According to ML-r²SCAN, CaZn₂WO₆ [R3] (remark: without LO-TO splitting) has a highest zone-center phonon of 828 cm-1.